Surrogate-model predictions

- tetragonal WSi₂(101)/tetragonal Hf₂Si(101) interface: ML-r2SCAN+rVV10 work of separation 3.9 J/m²
- hexagonal Zr(101̄1)/hexagonal MoSe₂(0001) interface: ML-r2SCAN+rVV10 (remark: this method failed a lab check: work of separation) work of separation 2.1 J/m²
- L12 ThRh₃(111)/orthorhombic Ag₂SO₄(001) interface: ML-r2SCAN+rVV10 (remark: this method failed a lab check: work of separation) work of separation 2.2 J/m²
- orthorhombic Sr₂Si(010)/monoclinic Y₂SiO₅(111̄) interface: ML-r2SCAN+rVV10 work of separation 1.5 J/m²
- Cr(110) on WO₂(100): ML-r2SCAN+rVV10 (remark: this method has passed no lab check, and failed one on pairs that react) work of separation 2.9 J/m²
- tetragonal YB₄(001)/CsCl-type LiTl(100) interface: ML-r2SCAN+rVV10 work of separation 3.3 J/m²
- TiAl(101) on ThO2(110) (fluorite structure): ML-r2SCAN+rVV10 (remark: this method failed a lab check: a work of adhesion's change between two substrates) work of separation 1.3 J/m²
- I4/mmm In(001) on Pmmm KAuO2(001): ML-r2SCAN+rVV10 (remark: this method failed a lab check: work of separation) work of separation 0.3 J/m²
- ε-Cu₁₅Si₄(100)/cubic LaTe(100) interface: ML-r2SCAN+rVV10 work of separation 1.7 J/m²
- tetragonal TiGa₃(112)/cubic AlAs(110) interface: ML-r2SCAN+rVV10 (remark: this method failed a lab check: work of separation) work of separation 1.2 J/m²
- Pb(001) on LaInO₃(100): ML-r2SCAN+rVV10 (remark: this method failed a lab check: a work of adhesion's change between two substrates) work of separation 0.6 J/m²
- palmierite-type Ba₃P₂O₈(0001)/monoclinic Te₂O₅(101̄) interface: ML-r2SCAN+rVV10 work of separation 0.4 J/m²